Estimated by a model fitted to DFT

| Crystal | Symmetry | System | Method | Result |
|---|---|---|---|---|
| gallium nitride | - | nearest-neighbor Y_Ga–Fᵢ pair | ML-estimated HSE06 | pairing energy (isolated defects minus complex) for neutral defects 0.71 eV |
| monoclinic HfO2 | P21/c | Lu on Hf's site next to Re on Hf's site | estimated HSE06 | pairing energy (isolated defects minus complex) for (Lu_Hf-Re_Hf)⁻¹ formed from Lu_Hf⁻¹ + Re_Hf⁰ 0.06 eV |
| 2H-molybdenum disulfide | P6₃/mmc, No. 194 | nearest-neighbor Zn_Mo–Niᵢ pair | ML-estimated HSE06 | pairing energy (isolated defects minus complex) for neutral defects 1.64 eV |
| zinc-blende GaAs | F-43m | Cd on Ga's site next to Cl on As's site | ML-HSE06 | pairing energy (isolated defects minus complex) for E_F at the VBM 1.08 eV |
| silicon | - | nearest-neighbor Ag_Si–Coᵢ pair | ML-predicted HSE06 | pairing energy (isolated defects minus complex) for E_F at midgap 0.88 eV |
| zinc-blende silicon carbide | - | nearest-neighbor S_Si–Feᵢ pair | ML-HSE06 | pairing energy (isolated defects minus complex) for (S_Si-Feᵢ)⁰ formed from S_Si⁰ + Feᵢ⁰ 1.18 eV |
| A-type lanthanum oxide | - | nearest-neighbor F_O–Mo_La pair | ML-HSE06 | pairing energy (isolated defects minus complex) for (F_O-Mo_La)⁺⁴ formed from F_O⁺¹ + Mo_La⁺³ -0.09 eV |
| θ-Al2O3 | C2/m | Ti on Al's site next to interstitial F | ML-HSE06 | pairing energy (isolated defects minus complex) for (Ti_Al-Fᵢ)⁰ formed from Ti_Al⁺¹ + Fᵢ⁻¹ 1.18 eV |
| InGaZnO4 | P2/m | La on Ga's site next to P on O's site, an ordered alloy | ML-predicted HSE06 | pairing energy (isolated defects minus complex) for (La_Ga-P_O)⁻¹ formed from La_Ga⁰ + P_O⁻¹ -0.07 eV |
| rutile GeO2 | P42/mnm | P on O's site next to Se on O's site | ML-predicted HSE06 | pairing energy (isolated defects minus complex) for neutral defects 0.55 eV |
| HfZrO4 | Pc | Na on Hf's site next to a vacancy of O, an ordered alloy | surrogate HSE06 | pairing energy (isolated defects minus complex) for (Na_Hf-V_O)⁻⁵ formed from Na_Hf⁻³ + V_O⁻² -0.43 eV |
| c-boron nitride | - | nearest-neighbor I_N–Re_B pair | ML-estimated HSE06 | pairing energy (isolated defects minus complex) for (I_N-Re_B)⁺¹ formed from I_N⁺¹ + Re_B⁰ 2.74 eV |
| rutile TiO2 | P42/mnm | Ba on Ti's site next to Si on Ti's site | ML-estimated HSE06 | pairing energy (isolated defects minus complex) for (Ba_Ti-Si_Ti)⁰ formed from Ba_Ti⁰ + Si_Ti⁰ 0.77 eV |
| cubic indium oxide | - | nearest-neighbor Feᵢ–Inᵢ pair | surrogate HSE06 | pairing energy (isolated defects minus complex) for (Feᵢ-Inᵢ)⁺⁴ formed from Feᵢ⁺¹ + Inᵢ⁺³ -0.98 eV |
| aluminum nitride | - | nearest-neighbor Br_N–Mo_Al pair | ML-estimated HSE06 | pairing energy (isolated defects minus complex) for E_F at the VBM -2.47 eV |
| Si2N2O | Cmc21 | P on Si's site next to interstitial Li | ML-HSE06 | pairing energy (isolated defects minus complex) for (P_Si-Liᵢ)⁻² formed from P_Si⁻¹ + Liᵢ⁻¹ 1.91 eV |
| beta-Ga2O3 | C2/m | Zn on Ga's site next to interstitial O | ML-HSE06 | pairing energy (isolated defects minus complex) for E_F at the CBM -0.63 eV |
| fluorite calcium fluoride | - | nearest-neighbor Ti_Ca–V_F pair | ML-predicted HSE06 | pairing energy (isolated defects minus complex) for (Ti_Ca-V_F)⁺³ formed from Ti_Ca⁺² + V_F⁺¹ -0.63 eV |
| C | Fd-3m | Mg on C's site next to Te on C's site | ML-predicted HSE06 | pairing energy (isolated defects minus complex) for (Mg_C-Te_C)⁺¹ formed from Mg_C⁻¹ + Te_C⁺² 5.01 eV |
| alpha-quartz silica | - | nearest-neighbor C_O–Sb_Si pair | ML-predicted HSE06 | pairing energy (isolated defects minus complex) for (C_O-Sb_Si)⁺¹ formed from C_O⁰ + Sb_Si⁺¹ 1.42 eV |
| zinc-blende AlAs | F-43m | vacancy of Al next to a vacancy of Al | ML-estimated HSE06 | pairing energy (isolated defects minus complex) for (V_Al-V_Al)⁺¹ formed from V_Al⁰ + V_Al⁺¹ 0.98 eV |
| monoclinic zirconia | P2₁/c, No. 14 | nearest-neighbor Ga_Zr–Li_Zr pair | ML-estimated HSE06 | pairing energy (isolated defects minus complex) for neutral defects 1.24 eV |
| alpha-tin monoxide | - | nearest-neighbor Na_Sn–Fᵢ pair | surrogate HSE06 | pairing energy (isolated defects minus complex) for (Na_Sn-Fᵢ)⁰ formed from Na_Sn⁻¹ + Fᵢ⁺¹ 0.81 eV |
| germanium | - | zirconium substitutional paired with interstitial vanadium | ML-predicted HSE06 | pairing energy (isolated defects minus complex) for (Zr_Ge-vanadiumᵢ)⁺² formed from Zr_Ge⁰ + vanadiumᵢ⁺² 0.43 eV |
| zinc oxide | - | nearest-neighbor Sn_Zn–Sr_Zn pair | surrogate HSE06 | pairing energy (isolated defects minus complex) for (Sn_Zn-Sr_Zn)⁺¹ formed from Sn_Zn⁺¹ + Sr_Zn⁰ -0.03 eV |